| Compound | Space group | System | Functional | Remark | Result |
|---|---|---|---|---|---|
| PdSn/InAlAs₂(001) stack | - | - | ML-DFT (r2SCAN) | - | interfacial energy σ 0.8 J m⁻² |
| Ga in Cu at 400 K | - | - | ML-DFT (r2SCAN) | - | GB segregation free energy -0.2 eV |
| amorphous Ag5Se62Te33 | - | - | ML-r2SCAN+rVV10 | a learned potential made the glass | material density 5.2 g/cc |
| Ga₆Ir₃LaMg₆Zn₉ | P4/mmm | - | ML-DFT (r2SCAN) | - | electron-phonon resistivity at 300 K 24 μΩ·cm |
| AuGa₂/ZnO(0001) stack | - | - | ML-r2SCAN with HSE06 band edges | this method failed a lab check | electron Schottky barrier -0.2 eV |
| AlCu₃N₂ | I4̄2d | - | ML-r2SCAN+rVV10 | - | estimated energy band gap 0.2 eV |
| AgAu₁₅Cs₂₀Mg₄ | P1̄ | - | ML-DFT (r2SCAN) | - | estimated energy band gap 0.0 eV |
| KTe₄TiV | P1 | - | ML-r2SCAN+rVV10 | - | enthalpy of formation -0.9 eV atom⁻¹ |
| RuZn3 on 6H-SiC(000-1) | - | - | ML-r2SCAN with HSE06 band edges | this method failed a lab check | electron Schottky barrier 1.1 eV |
| AsORa₄Sb | Cmcm | - | ML-hybrid DFT (HSE06) | - | estimated energy band gap 1.2 eV |
| As₂Ba₂Be (010) surface | Ibam | - | ML-r2SCAN+rVV10 | - | ionization potential 2.5 eV |
| MgTe₃Zn₂ | Cc | interstitial hydrogen atom | an ML model of the study of a defect (r2SCAN+rVV10, against HSE06's band edges) | further charges may be stable | E_f(defect) at EF = (EV + EC)/2 for the most favorable chemical potentials 1.9 eV |
| CuS₂Sc | C2/m | - | ML-r2SCAN+D4 | - | estimated energy band gap 1.1 eV |
| BaGeSi | P2₁3 | - | ML-hybrid DFT (HSE06) | - | estimated energy band gap 0.2 eV |
| Ag₄BaRh₂ (101) surface | I4/mmm | - | ML-DFT (r2SCAN) | - | work function 3.0 eV |
| non-crystalline AlBOxNy (Al:B = 77:23, O:N = 71:29) | - | - | ML-r2SCAN+rVV10 | a learned potential made the glass | E 162 GPa |
| Co₂GeHf | Pnma | - | ML-DFT (r2SCAN) | - | enthalpy of formation -0.4 eV atom⁻¹ |
| amorphous Y87Si13 oxide | - | - | ML-r2SCAN+rVV10 | a learned potential made the glass | per-atom formation energy -3.7 eV atom⁻¹ |
| carbon | P6₃/mmc | dilute Mn solute | ML-r2SCAN+rVV10 | - | solution energy E_sol (elemental solute reference) 5.0 eV |
| CaHLuO₂ | P3₂21 | - | ML-DFT (r2SCAN) | - | effective mass of holes 2.6 m_0 |
| SrHfO₃/La₀.₅Y₀.₅Sc₀.₇₅In₀.₂₅O₃ heterojunction, (001) orientation, at the in-plane lattice constant of La₀.₅Y₀.₅ScO₃ | - | - | an ML model of a dielectric-dependent hybrid with spin–orbit coupling | this method failed a lab check | barrier height for electrons going from SrHfO₃ to La₀.₅Y₀.₅Sc₀.₇₅In₀.₂₅O₃ 0.6 eV |
| AsBiO₆Sr₂ (110) surface | Cmc2₁ | from the bulk band edges | ML-hybrid DFT (HSE06) | - | ionization potential 5.7 eV |
| PdCoO₂/GaN(0001̄) stack | - | - | ML-r2SCAN with HSE06 band edges | this method failed a lab check | electron Schottky barrier 1.5 eV |
| TaSe₂ (1T polytype, 2 layers) | - | - | ML-r2SCAN+rVV10 | this method failed a lab check | work of separation W_sep 0.36 J m⁻² |